Estimates only: a machine-learned model predicted what each named method would give, and no value below is a calculation or measurement. Some random noise has been added.

Entry for the Nb(110)-on-Ti-ended Ti2AlN(0001) (211 MAX structure) interface carrying 13.1 B atoms per square nanometre (remark: not checked against measurements): ML-predicted r2SCAN work of separation = 5.72 J/m².
The value we adopt for the ML-predicted HSE06 interstitial-to-cluster binding energy of the complex formed when the Mo interstitial joins a vacant site bordered by three Si in substitutional positions in Ge (Fd-3m) (remark: all defects neutral) is 3.9 eV.
As for a pair of adjacent defects in rhombohedral LaAlO3 comprising the Zr_La substitutional defect and H on the O sublattice, the neutral-state binding energy with ML-predicted HSE06 comes out at 2.6 eV.
For an interface between Mo3Si and SiGe(110) containing the Co_i defect (remark: an idealized interface), the segregation energy (final minus initial energy as the dopant leaves the semiconductor interior for the best interface site) at the ML-predicted r2SCAN level of theory is -2.7 eV.
The neutral-state binding energy obtained with ML-predicted HSE06 for a defect pair in SiGe, ordered as zinc blende (the real alloy is random) with substitutional Bi on the Si site next to the Cu_i defect is 0.2 eV.
In this work, the binding energy for a pair of adjacent defects in zinc-blende GaP comprising As occupying one Ga site and Nb at an interstitial site (remark: all defects neutral) at the ML-predicted HSE06 level is about 1.2 eV.
Modelling a single Ni interstitial at the junction of Ti2N and Ge(001) (remark: an idealized interface) with ML-predicted r2SCAN, one finds that the segregation energy (energy change on moving the dopant from inside the semiconductor to its most stable interface site) is about -1.8 eV.
System: Ge containing one Ca atom in place of a host Ge atom and Al occupying one Ge site as nearest neighbours (remark: all defects neutral); functional: ML-predicted HSE06; pairwise binding energy: 0.86 eV.
